According to an ML model of a learned potential, glassy Si0.62Ti0.29Ta0.09O1.22N0.55 has a mass density (ρ) of 3.5 g cm⁻³. At the ML model of a learned potential level, glassy SiO2-La2O3-Sc2O3 (molar ratio 80.2:10.2:9.6) shows a mass density (ρ) of 3.2 g cm⁻³.